ML-r2SCAN gives TiYB4 (space group No. 2) an estimated band gap of 0.00 eV.

ML-r2SCAN+rVV10 gives Bi2TeSI2 (space group P-1) a formation energy of -0.41 eV per atom.

ML-r2SCAN predicts that the AuPtCa6 (001) surface (space group No. 38) has a work function of 2.76 eV.

ML-r2SCAN predicts that Pd2IrCu6HfLa (space group No. 166) has a plasma frequency of 3.37 eV.

ML-r2SCAN+rVV10 predicts that the Cs2GeSe3 (310) surface (space group No. 12) (from the bulk band edges) has an ionization energy of 4.59 eV.

ML-r2SCAN predicts that Dy2CoSi2 (space group C2/m) has a plasma frequency of 1.94 eV.

ML-r2SCAN+rVV10 gives amorphous Si51Ba49 oxide (remark: a learned potential made the glass) a density of 4.24 g/cm³.

ML-r2SCAN gives ZrC/GaAs (110) an interface energy of 0.34 J/m².

ML-r2SCAN+rVV10 with HSE06 band edges predicts that BaTe (100) [Fm-3m] deposited on AlNbO4 (001) [C2/m] has a valence offset (film less substrate) of 3.67 eV.

ML-r2SCAN predicts that Au3VTi4 (space group No. 113) has a bulk modulus of 144 GPa.

ML-r2SCAN gives the ZnNiCo (130) surface (space group No. 26) an adsorption energy of H by r2SCAN of -0.69 eV.

ML-PBEsol gives Y4InS3 (space group Pm-3m) a phonon-limited resistivity at 300 K of 25.5 μΩ cm.

ML-HSE06 + spin-orbit coupling predicts that the Al0.9375Ga0.0625As0.375Sb0.625/Hg0.625Cd0.375S0.25Se0.75 heterojunction, (001) orientation, at the in-plane lattice constant of GaSb (remark: this method failed a lab check) has a hole barrier from the first layer into the second of 0.54 eV.

ML-r2SCAN with hybrid band edges predicts that the a-Zn0.9Ta0.1O0.7N0.3/GaN interface (remark: a learned potential made the glass; this method failed a lab check) has an electron barrier of -0.47 eV.

ML-r2SCAN+rVV10 with HSE06 band edges gives Li2Se (110) [Fm-3m] deposited on InP (111)B [F-43m] a valence offset (film less substrate) of -0.92 eV.

ML-r2SCAN gives the SnZnAg2Te2Se2 (001) surface (space group No. 5) an ionization energy of 5.38 eV.